Calculated results with some random noise added

Compound  Space group  System  Method  (0/1-) charge transition level above the VBM [eV]
monoclinic HfO2  P21/c  Al on Hf's site next to Ta on Hf's site  approximate DFT-HSE06  5.2